Predictions of a model fitted to DFT for real and hypothetical materials (not first-principles results).

Within ML-r²SCAN+D3, Ge9As12Te11Se68 glass (remark: a learned potential made the glass) is found to have an energy of formation per atom of -0.02 eV atom⁻¹.
Fe9Mg2Mn (space group R-3m) was studied in ML-r²SCAN, where its formation energy from the elements equals 0.13 eV atom⁻¹.
F2Mg3NRaY3 (space group C2/c) was studied in ML-r²SCAN, where its formation energy from the elements equals -1.49 eV atom⁻¹.
CoPt(001) [P4/mmm]/Cs2ZrCl6(100) [Fm-3m] was studied in ML-r²SCAN+rVV10 with HSE06 band edges (remark: this method failed a lab check), where its Schottky barrier to the conduction band equals 1.98 eV.
ZnHfTiO5 (space group Pmma) was studied in ML-r²SCAN, where its electronic contribution to the dielectric constant equals 4.45.
Within ML-r²SCAN0, Ge3O12Sc2Zn3 (space group Ia-3d) is found to have a low-frequency dielectric constant of 12.6.
The point defect Se(Br) in BiBrO2Sr (space group Cmcm) was studied in ML-HSE (remark: further charges may be stable), where its (+/0) thermodynamic transition level above the valence band edge equals 0.56 eV.
Within ML-r²SCAN, a PtGe2 contact to β-Ga2O3(001) is found to have an interface energy of 1.33 J/m^2.